{"formula": "AuRbCs2O2", "sg": "P42/mnm", "xc": "ML-r2SCAN+rVV10", "V/N [A^3/atom]": 27.8}
{"formula": "Al4Cd5S11", "sg": "C2", "xc": "ML-r2SCAN+rVV10", "predicted minimum direct energy gap [eV]": 2.66}
{"formula": "NH4Sr(HCO2)Cl2", "sg": "C2/c", "xc": "ML-r2SCAN+U+rVV10 and HSE06", "total integrated IR intensity [km/mol]": 7646}
{"formula": "Fe8AuP8", "sg": "Pmmn", "xc": "ML-r2SCAN", "absolute DOS spin polarization at EF [%]": 0.0}